Machine-learning estimates, not calculations

Compound; Symmetry; System; Theory; Remark; Result
monoclinic hafnium dioxide; P21/c, monoclinic; pair made of oxygen-site arsenic and hafnium-site silicon; estimated HSE06; shallow levels aren't counted; transition level below conduction band (+7/+5) 4.88 eV
α-quartz GeO2; P3121; vacancy of O next to interstitial vanadium (V, which isn't a vacancy); surrogate HSE06; shallow levels aren't counted; transition level below conduction band (+2/+1) 2.46 eV
wurtzite gallium(III) nitride; P63mc, hexagonal; pair made of gallium-site strontium and a vacant gallium site; surrogate HSE06; shallow levels aren't counted; transition level below conduction band (+2/+1) 2.85 eV
β-silicon nitride; -; pair made of silicon-site rhenium and a hydrogen interstitial defect; ML-estimated HSE06; shallow levels aren't counted; transition level below conduction band (-1/-2) 1.08 eV
zinc-blende boron arsenide; -; pair made of boron-site cadmium and a fluorine interstitial defect; estimated HSE06; shallow levels aren't counted; transition level below conduction band (0/-1) 1.07 eV
zinc-blende SiGe; -; pair made of silicon-site cobalt and a vacant silicon site, an ordered alloy; ML-HSE06; shallow levels aren't counted; transition level below conduction band (-2/-3) 0 eV
zinc-blende GaAs; F-43m; Ga on As's site next to Y on Ga's site; ML-HSE06; shallow levels aren't counted; transition level below conduction band (0/-1) 0.74 eV
c-boron nitride; -; pair made of boron-site scandium and a vanadium interstitial defect; estimated HSE06; shallow levels aren't counted; transition level below conduction band (+1/0) 1.55 eV